Surrogate-model predictions

estimated r²SCAN+rVV10 run on Fm-3m Ir(110) on I-42d AgGaS2(110) (remark: this method failed a lab check: work of separation) finished: ideal work of separation (W_sep) = 2.38 J m-2
estimated r²SCAN+rVV10 run on tetragonal WSi2(001)/cubic KCl(100) stack (remark: this method failed a lab check: work of separation) finished: ideal work of separation (W_sep) = 0.28 J m-2
estimated r²SCAN+rVV10 run on V-terminated VB2(0001) covered by Sr(001) (remark: this method has passed no lab check, and failed one on pairs that react) finished: separation work = 1.61 J m-2
estimated r²SCAN+rVV10 run on tetragonal TaAs(103)/fcc Ac(111) stack finished: ideal work of separation (W_sep) = 2.44 J m-2
estimated r²SCAN+rVV10 run on C54-type TiSi2(010) covered by Co(0001) (remark: this method has passed no lab check, and failed one on pairs that react) finished: separation work = 3.82 J m-2
estimated r²SCAN+rVV10 run on A15 Nb3Au(110)/orthorhombic V3B4(001) stack finished: ideal work of separation (W_sep) = 5.16 J m-2
estimated r²SCAN+rVV10 run on Fm-3m RbF(100) on P3m1 CuScS2(11-20) finished: ideal work of separation (W_sep) = 0.81 J m-2
estimated r²SCAN+rVV10 run on tetragonal CoPt(001)/B2 VTc(100) stack finished: ideal work of separation (W_sep) = 5.23 J m-2
estimated r²SCAN+rVV10 run on fcc Pd(111)/cubic CdS(110) stack (remark: this method failed a lab check: work of separation) finished: ideal work of separation (W_sep) = 1.64 J m-2
estimated r²SCAN+rVV10 run on bcc Li(100)/orthorhombic HfSi2(010) stack finished: ideal work of separation (W_sep) = 2.44 J m-2
estimated r²SCAN+rVV10 run on cubic RuAl(100)/cubic LaN(100) stack (remark: this method failed a lab check: work of separation) finished: ideal work of separation (W_sep) = 2.73 J m-2
estimated r²SCAN+rVV10 run on P213 PtAl(111) on P-3m1 SrZn2P2(0001) (remark: this method failed a lab check: work of separation) finished: ideal work of separation (W_sep) = 2.31 J m-2
estimated r²SCAN+rVV10 run on rhombohedral PdCoO2(01-15)/hexagonal BaAgSb(0001) stack (remark: this method failed a lab check: work of separation) finished: ideal work of separation (W_sep) = 1.44 J m-2
estimated r²SCAN+rVV10 run on cubic LaB6(111)/cubic PrB6(111) stack finished: ideal work of separation (W_sep) = 2.91 J m-2
estimated r²SCAN+rVV10 run on Fm-3m Pb(111) on P-3m1 Ti2O(0001) finished: ideal work of separation (W_sep) = 2.46 J m-2
estimated r²SCAN+rVV10 run on ZrSiO4(100) covered by Cu3Au(111) (remark: this method failed a lab check: a work of adhesion's change between two substrates) finished: separation work = 0.81 J m-2
estimated r²SCAN+rVV10 run on Ti(0001) on NbB(111) (CrB structure) (remark: this method has passed no lab check, and failed one on pairs that react) finished: separation work = 4.93 J m-2
estimated r²SCAN+rVV10 run on cubic CdTe(100)/cubic BAs(100) stack finished: ideal work of separation (W_sep) = 1.16 J m-2
estimated r²SCAN+rVV10 run on Pmmn Ag3Sn(001) on F-43m ZnTe(100) (remark: this method failed a lab check: work of separation) finished: ideal work of separation (W_sep) = 0.65 J m-2
estimated r²SCAN+rVV10 run on trigonal TiTe2(0001)/rhombohedral CuInO2(01-12) stack (remark: this method failed a lab check: work of separation) finished: ideal work of separation (W_sep) = 0.54 J m-2
estimated r²SCAN+rVV10 run on bcc Li(110)/cubic SrCl2(110) stack (remark: this method failed a lab check: work of separation) finished: ideal work of separation (W_sep) = 0.46 J m-2
estimated r²SCAN+rVV10 run on P-62m TaN(11-20) on Cmcm BaPd(010) finished: ideal work of separation (W_sep) = 1.6 J m-2
estimated r²SCAN+rVV10 run on double perovskite Ca3WO6(001)/cubic ScPdSb(100) stack finished: ideal work of separation (W_sep) = 1.23 J m-2
estimated r²SCAN+rVV10 run on cubic YH2(111)/hexagonal Hf3Al3C5(0001) stack finished: ideal work of separation (W_sep) = 1.73 J m-2